Q: What does ML-r2SCAN+rVV10 give for a film of trigonal BaMg2As2(0001) on hexagonal TaB2(0001), coincidence cell 4 (remark: this method failed a lab check)?
A: The work of separation is 2.03 J/m².

Q: What does ML-r2SCAN+rVV10 give for a film of hexagonal CdBr2(0001) [4H polytype] on rhombohedral AlF3(01-12) (remark: this method failed a lab check)?
A: The work of separation is 0.15 J/m².

Q: What does ML-r2SCAN+rVV10 give for a film of orthorhombic LiB3O5(210) on tetragonal Sr2TiO4(001) (remark: this method failed a lab check)?
A: The work of separation is 1.08 J/m².

Q: What does ML-r2SCAN+rVV10 give for a film of cubic BaZrO3(100) on orthorhombic ZrO2(100) (remark: this method failed a lab check)?
A: The work of separation is 2.06 J/m².

Q: What does ML-r2SCAN+rVV10 give for a film of rhombohedral Ni3Se2(10-11) on monoclinic ZrO2(11-1) (remark: this method failed a lab check)?
A: The work of separation is 0.68 J/m².

Q: What does ML-r2SCAN+rVV10 give for a film of orthorhombic InSbS3(001) on trigonal InSiTe3(0001) (remark: this method failed a lab check)?
A: The work of separation is 0.22 J/m².

Task: estimate the ML-r2SCAN+rVV10 result for a film of tetragonal MgF2(100) on orthorhombic Ba2PdF6(100) (remark: this method failed a lab check).
Answer: work of separation 1.00 J/m²

Q: What does ML-r2SCAN+rVV10 give for R-3c Ga2O3(10-11) on Fm-3m NaBr(100) (remark: this method failed a lab check)?
A: The work of separation is 0.56 J/m².

Task: estimate the ML-r2SCAN+rVV10 result for a film of hexagonal PtSb(10-11) on trigonal Mg3Sb2(0001), coincidence cell 2 (remark: this method failed a lab check).
Answer: work of separation 1.65 J/m²

Q: What does ML-r2SCAN+rVV10 give for Fm-3m Li2S(111) on P63/mmc WS2(0001) (remark: this method failed a lab check)?
A: The work of separation is 0.30 J/m².

Q: What does ML-r2SCAN+rVV10 give for a film of hexagonal La(0001) on rhombohedral KTbS2(0001), coincidence cell 3 (remark: this method failed a lab check)?
A: The work of separation is 0.21 J/m².

Q: What does ML-r2SCAN+rVV10 give for a film of orthorhombic Sr3Sn2O7(100) on trigonal BaMg2P2(0001) (remark: this method failed a lab check)?
A: The work of separation is 1.20 J/m².

Q: What does ML-r2SCAN+rVV10 give for a film of hexagonal MoP(10-11) on orthorhombic CsS(101) (remark: this method failed a lab check)?
A: The work of separation is 1.06 J/m².

Task: estimate the ML-r2SCAN+rVV10 result for P-3m1 CaMg2As2(0001) on P63/mmc BN(0001) (remark: this method failed a lab check).
Answer: work of separation 0.35 J/m²

Q: What does ML-r2SCAN+rVV10 give for a film of cubic Xe(110) on cubic Cs2PbCl6(110) (remark: this method failed a lab check)?
A: The work of separation is 0.13 J/m².

Q: What does ML-r2SCAN+rVV10 give for Fd-3m ZnCr2O4(100) on F-43m ZrCoBi(110), fit 2 (remark: this method failed a lab check)?
A: The work of separation is 2.57 J/m².

Task: estimate the ML-r2SCAN+rVV10 result for P4bm Ba2TiSi2O8(100) on P6/mmm MgB2(0001), fit 2 (remark: this method failed a lab check).
Answer: work of separation 1.45 J/m²

Q: What does ML-r2SCAN+rVV10 give for a film of cubic CdS(100) on orthorhombic CaZrO3(001) (remark: this method failed a lab check)?
A: The work of separation is 0.95 J/m².

Q: What does ML-r2SCAN+rVV10 give for Fm-3m RbI(110) on P-3m1 HfS2(0001) (remark: this method failed a lab check)?
A: The work of separation is 0.18 J/m².

Q: What does ML-r2SCAN+rVV10 give for a film of tetragonal BaS3(100) on cubic BaSe(100), coincidence cell 2 (remark: this method failed a lab check)?
A: The work of separation is 0.44 J/m².

Task: estimate the ML-r2SCAN+rVV10 result for a film of rhombohedral Ni3Se2(01-12) on cubic Si(100), coincidence cell 2 (remark: this method failed a lab check).
Answer: work of separation 1.97 J/m²

Q: What does ML-r2SCAN+rVV10 give for a film of hexagonal V2GaC(0001) on orthorhombic OsP2(101) (remark: this method failed a lab check)?
A: The work of separation is 5.08 J/m².

Q: What does ML-r2SCAN+rVV10 give for a film of cubic LiZn(100) on orthorhombic MoO3(100) (remark: this method failed a lab check)?
A: The work of separation is 2.37 J/m².

Task: estimate the ML-r2SCAN+rVV10 result for a film of tetragonal Pt3Ge(101) on tetragonal LaCuOSe(102) (remark: this method failed a lab check).
Answer: work of separation 1.50 J/m²